Approximate values from a learned model

cubic ordered Ga0.25Al0.75P (P-43m), phosphorus on the gallium site; ML-HSE06 (remark: further charges may be stable); (+/0) defect level above the top of the valence band 1.5 eV
monoclinic ordered SrTe0.2S0.8 (C2/m), sulfur-site vacancy; ML-r2SCAN with HSE06 band edges (remark: further charges may be stable); (+/0) defect level above the top of the valence band 2.3 eV
Ba2HfW3O13 (C222), Cl on O's site; ML-r2SCAN with HSE06 band edges (remark: further charges may be stable); (+/0) defect level above the top of the valence band 3.8 eV
monoclinic AlV3O9 (C2/c), silicon-on-vanadium substitution; ML-HSE06 (remark: further charges may be stable); (+/0) defect level above the top of the valence band 0.4 eV
orthorhombic Ba5V3BiO13F2 (P21212), hydrogen at an interstitial site; ML-HSE06 (remark: further charges may be stable); (+/0) defect level above the top of the valence band 3.2 eV
AlAsO4 (P3121), interstitial H; ML-r2SCAN with HSE06 band edges (remark: further charges may be stable); (+/0) defect level above the top of the valence band 4.3 eV
K4MgAs2 (R-3m), As on Mg's site; ML-r2SCAN+rVV10 with HSE06 band edges (remark: further charges may be stable); (+/0) defect level above the top of the valence band 0.6 eV
cubic Cs2ReI6 (Fm-3m), barium-on-cesium substitution; ML-HSE06 (remark: further charges may be stable); (+/0) defect level above the top of the valence band 1.7 eV
Sr2CaTe3 (P6522), Te vacancy; ML-HSE06 (remark: further charges may be stable); (+/0) defect level above the top of the valence band 2.0 eV
orthorhombic LiMg4Si6As9 (Pmn21), selenium-on-arsenic substitution; ML-r2SCAN with HSE06 band edges (remark: further charges may be stable); (+/0) defect level above the top of the valence band 1.4 eV
rhombohedral NaPaP2 (R-3m), phosphorus on the protactinium site; ML-HSE06 (remark: further charges may be stable); (+/0) defect level above the top of the valence band 0.9 eV
orthorhombic Sr2ScGaS5 (Cmc21), silicon-on-gallium substitution; ML-HSE06 (remark: further charges may be stable); (+/0) defect level above the top of the valence band 2.5 eV
RaCu2O2 (I41/amd), Br on O's site; ML-r2SCAN with HSE06 band edges (remark: further charges may be stable); (+/0) defect level above the top of the valence band 2.0 eV
ferroelectric strontium bismuth niobium oxide, chromium-on-niobium substitution; ML-HSE06 (remark: further charges may be stable); (+/0) defect level above the top of the valence band 1.0 eV
Tl9CeTe6 (I4/m), H on Te's site; ML-r2SCAN+rVV10 with HSE06 band edges (remark: further charges may be stable); (+/0) defect level above the top of the valence band 0.5 eV
monoclinic H2Zr4O9 (C2/m), hydrogen self-interstitial; ML-r2SCAN with HSE06 band edges (remark: further charges may be stable); (+/0) defect level above the top of the valence band 4.2 eV